Learned estimates of DFT results for known or invented materials:

## Ca3LaYZr3As4Au4 (Amm2, No. 38)
ML-r²SCAN results
Im ε_inter at ħω = 1.5 eV: 13

## HfMn5Si (P4/mmm)
ML-r²SCAN results
Im ε_inter at ħω = 1.5 eV: 26

## Ti5Ge4 (P63/mcm, No. 193)
ML-r²SCAN results
Im ε_inter at ħω = 1.5 eV: 24

## Sc4Ni3 (C2/m, No. 12)
ML-r²SCAN results
Im ε_inter at ħω = 1.5 eV: 20

## ScNbCr2Ga2C2 (P-3m1, No. 164)
ML-r²SCAN results
Im ε_inter at ħω = 1.5 eV: 26

## LiTe3 (Im-3m)
ML-r2SCAN+rVV10 results
Im ε_inter at ħω = 1.5 eV: 3.3

## MgGa6Sn (Amm2, No. 38)
ML-r²SCAN results
Im ε_inter at ħω = 1.5 eV: 44

## HfTa2C3 (P63/mcm, No. 193)
ML-r²SCAN results
Im ε_inter at ħω = 1.5 eV: 28

## La16MgMn3Zn5Ge15 (P-3m1, No. 164)
ML-r²SCAN results
Im ε_inter at ħω = 1.5 eV: 21

## Sr5Ir4Cu (P4/mmm, No. 123)
ML-r²SCAN results
Im ε_inter at ħω = 1.5 eV: 19

## LaMgPd (P-62m, No. 189)
ML-r²SCAN results
Im ε_inter at ħω = 1.5 eV: 21

## ScTiV2Sb2 (I4mm, No. 107)
ML-r²SCAN results
Im ε_inter at ħω = 1.5 eV: 23